| formula | space group | case | method | remark | result |
|---|---|---|---|---|---|
| Ba | P63/mmc | dilute Ge solute | ML-r²SCAN | - | enthalpy of dissolution of the solute from its elemental form -0.8 eV |
| magnesium mercury ruthenium sulfide (Mg8Hg3RuS12) | No. 1 | Dy atom occupying a Ru lattice site | ML-r²SCAN+rVV10 with HSE06 band edges | further charges may be stable; 4f levels left out | trap level E_t − E_v (0/−) 1.6 eV |